Surrogate-model predictions:

crystal	space group	case	theory	remark	result
Tl in Cu at 400 K	-	-	ML-r2SCAN meta-GGA	-	GB segregation free energy -0.77 eV
AlLaO<sub>3</sub>	R-3c	substitutional fluorine impurity at the oxygen site (F<sub>O</sub>), under the most favorable growth conditions for the defect	ML-r²SCAN with HSE06 band edges	further charges may be stable	ΔH<sub>f</sub> (E<sub>F</sub> = E<sub>VBM</sub> + E<sub>g</sub>/2) -0.95 eV
La<sub>2</sub>Pt<sub>4</sub>Y<sub>3</sub> (10-2)	P2<sub>1</sub>/c	-	an ML model of the study of adsorption in HSE06 (starting from r²SCAN's structures)	-	adsorption energy E<sub>ads</sub> of O at the HSE06 level -2.88 eV
Ta<sub>3</sub>Mo/SiO<sub>2</sub> interface	-	-	ML-r2SCAN meta-GGA	a learned potential made the glass	work per unit area to separate the interface without relaxation 2.41 J m⁻²
F<sub>7</sub>HfNi (010)	P2/c	-	ML-r²SCAN+rVV10	-	IP 9.47 eV
Ir<sub>3</sub>Zn<sub>2</sub> (10-12)	P-3m1	-	ML-r2SCAN meta-GGA	-	WF 4.99 eV
CuHg2AlS4	Pmn21	(110) surface	ML-r2SCAN meta-GGA	-	IP 5.48 eV
monolayer WSe<sub>2</sub>/Pt<sub>3</sub>Sn(111) interface	-	-	ML-r²SCAN+rVV10 with HSE06 band edges	this method failed a lab check	n-type Schottky barrier height 0.97 eV